Rough figures, taken from calculations and perturbed at random

When the hydrogen-nitrogen pair (H_i–N_O) in α-quartz GeO2 [No. 152] is calculated with approximate HSE06, the (2+/+) charge transition level below the CBM is 5.23 eV. We ran approximate HSE06 on Zr on Y's site next to a vacancy of Y in cubic Y2O3 [Ia-3] (remark: the host may rearrange around Zr_Y–v_Y(+1)) and found that its (+/2−) charge transition level below the CBM is 4.1 eV.